Machine-learning estimates, not calculations

{"compound": "β-Ga2O3", "system": "complex of C in place of one O atom and an O_i interstitial", "method": "ML-predicted HSE06", "complex binding energy, C_O(+4) + O_i(0) → C_O–O_i(+4) [eV]": 2.53}